ML estimates for materials that may not exist (not first-principles results)

[ML-r²SCAN] BaAl2ON2 [I-42m, No. 121], at 300 kelvin: isotopically pure lattice thermal conductivity = 10.3 W/(m K)